Estimated by a model fitted to DFT

[ML-estimated r2SCAN+rVV10] rhombohedral RbIO3(11-20) on a tetragonal YPO4(100) substrate: ideal work of separation (W_sep) = 1.05 J/m2
[ML-estimated r2SCAN+rVV10] A15 Nb3Te(110) on a tetragonal Ca2ZnN2(001) substrate (remark: this method failed a lab check: work of separation): ideal work of separation (W_sep) = 2.23 J/m2